Output of a DFT surrogate for known or invented materials (not first-principles results):

When the (0001) surface of CaBi2O4 (R-3m) is calculated with ML-r²SCAN+rVV10, the surface energy is 0.12 J/m².
When the (010) surface of Ba2Tl3BSb4O14 (Imm2) is calculated with ML-r²SCAN+rVV10, the valence band maximum below the vacuum level is 5.37 eV.
When Mg<sub>3</sub>BeO<sub>4</sub> (magnesium beryllium oxide) (Cm) is calculated with ML-HSE06, the estimated band-gap energy is 5.44 eV.
We ran ML-r²SCAN+rVV10 on Ba2CaZn2CdHg2Te8 (P1) and found that its directionally averaged lattice thermal conductivity κ<sub>l</sub> at 300 K for a monoisotopic composition (Peierls–Boltzmann equation, r2SCAN) is 0.38 W/(m K).
We ran ML-r2SCAN on CaNdAlO<sub>4</sub> (calcium neodymium aluminum oxide) (Pnma) and found that its K<sub>0</sub> is 124 GPa.
We ran ML-HSE06+SOC on GaAs0.6875P0.3125/GaAs0.8125Sb0.1875 on InP0.75Sb0.25(001) (remark: this method failed a lab check) and found that its valence band step from GaAs<sub>0.8125</sub>Sb<sub>0.1875</sub> to GaAs<sub>0.6875</sub>P<sub>0.3125</sub> is -0.14 eV.
We ran ML-r2SCAN on the Mg_Mn–Mn_Mg double antisite in Mn<sub>2</sub>Mg<sub>5</sub> intermetallic (P4/mbm) (charge: 0) and found that its defect formation energy E<sub>form</sub> of a closely spaced antisite pair is 0.37 eV.
We ran ML-r²SCAN with HSE06 band edges on interstitial oxygen in C<sub>8</sub>H<sub>14</sub>O<sub>8</sub> (R-3c) (remark: further charges may be stable) and found that its charge-state transition level (+/0) referenced to the VBM is 0.84 eV.
When ML MoSi<sub>2</sub>N<sub>4</sub> contacted by Sb (0001) is calculated with ML-r²SCAN+rVV10, the W<sub>ad</sub> (unrelaxed) is 0.24 J/m².
When Cu(HSO<sub>4</sub>)<sub>2</sub> (P2<sub>1</sub>/c) is calculated with ML-r2SCAN, the K<sub>0</sub> is 30.0 GPa.
We ran ML-r²SCAN+rVV10 on trigonal SiO<sub>2</sub> (10-10) covered by SrMg<sub>2</sub>Bi<sub>2</sub> (10-11), fit 3 (remark: this method failed a lab check) and found that its work of separation is 1.76 J/m².
When glassy Ga<sub>73</sub>Ge<sub>16</sub>As<sub>11</sub> is calculated with ML-r²SCAN+rVV10 (remark: a learned potential made the glass), the E is 73 GPa.
When the Si-terminated RuSi (111)/Tl (0001) interface is calculated with ML-r²SCAN+rVV10 (remark: this method failed a lab check), the work of separation is 1.47 J/m².
When HgMnO<sub>2</sub> (mercury manganese oxide) (P6<sub>3</sub>/mmc) is calculated with ML-r²SCAN+U, the estimated band-gap energy is 0.30 eV.
We ran an ML model of a dielectric-dependent hybrid+SOC on the interface of β-In<sub>0.5</sub>Al<sub>1.5</sub>O<sub>3</sub> with β-Al<sub>1.25</sub>In<sub>0.25</sub>Ga<sub>0.5</sub>O<sub>3</sub>, (−201) orientation, at the in-plane lattice constant of β-Al<sub>0.75</sub>Ga<sub>1.25</sub>O<sub>3</sub> (remark: this method failed a lab check) and found that its valence band step from β-Al<sub>1.25</sub>In<sub>0.25</sub>Ga<sub>0.5</sub>O<sub>3</sub> to β-Al<sub>1.5</sub>In<sub>0.5</sub>O<sub>3</sub> is 0.11 eV.
We ran ML-r2SCAN on the Ge_Si–Si_Ge double antisite in ordered CuGe<sub>0.25</sub>Si<sub>0.75</sub> (P2<sub>1</sub>/m) (charge: 0) and found that its defect formation energy E<sub>form</sub> of a closely spaced antisite pair is -0.14 eV.